Machine-learning estimates, not calculations

## zinc-blende ZnS (F-43m), Se on S's site next to interstitial Ni
ML-HSE06 results
Eb for Se_S⁰ + Ni_i⁰ ⇌ (Se_S-Ni_i)⁰ (positive = bound): 0.14 eV

## Al5O12Y3 (No. 230), migration of the Se_O–V_O pair, garnet, q=0
ML-r2SCAN results
migration barrier: 3.75 eV

## rutile SnO2 (P42/mnm), Mg on Sn's site next to Na on Sn's site
ML-estimated HSE06 results
remark: shallow levels aren't counted
charge-state transition level (-1/-2) referenced to the VBM: 1.62 eV

## α-BeO, Y–Mo defect pair (Y_Be–Mo_Be)
ML-HSE06 results
remark: shallow levels aren't counted
charge-state transition level (0/-1) referenced to the VBM: 7.5 eV